Crystal, Space group, Theory, Limiting efficiency of a 0.5-micrometre-thick solar cell based on the direct absorption spectrum [%]
Ba5Sr5As4Se2O2, "P2/c, no. 13", ML-r2SCAN+rVV10 shifted to the HSE06 gap, 27.3
Ba2MgV2O8, "P-4m2, no. 115", ML-r2SCAN shifted to the HSE06 gap, 0.0
SrMg2BeF8, "P-1, no. 2", ML-r2SCAN shifted to the HSE06 gap, 0.0
Ba7PbMn6O20, "R3m, no. 160", ML-r2SCAN+U shifted to the HSE06 gap, 2.9
C4H4I2O2, "Pbca, no. 61", ML-r2SCAN+rVV10 shifted to the HSE06 gap, 2.0
CaHgAl2Br8, R-3, ML-r2SCAN+rVV10 shifted to the HSE06 gap, 0.1
RbCd3F7, C2/m, ML-r2SCAN shifted to the HSE06 gap, 0.0
Ba3CdSe4, P-43m, ML-r2SCAN+rVV10 shifted to the HSE06 gap, 7.1
ZnCeF6, "P-31c, no. 163", ML-r2SCAN shifted to the HSE06 gap, 0.0
Tl7TeWClO13, "Ccc2, no. 37", ML-r2SCAN+rVV10 shifted to the HSE06 gap, 2.1
NaGaAsH, "P3m1, no. 156", ML-r2SCAN shifted to the HSE06 gap, 20.4
C14H14IN3O3S, "P-1, no. 2", ML-r2SCAN+rVV10 shifted to the HSE06 gap, 1.4
TiHfO4, Pbcn, ML-r2SCAN+U shifted to the HSE06 gap, 0.0
ordered Mg0.5Cd0.5O, "P3m1, no. 156", ML-r2SCAN+rVV10 shifted to the HSE06 gap, 15.9
MgC4Te2H4Cl2, "Imma, no. 74", ML-r2SCAN+rVV10 shifted to the HSE06 gap, 6.6
Rb6Ca2Pu2Cr4O19, Pmn21, ML-r2SCAN shifted to the HSE06 gap with spin–orbit coupling, 15.9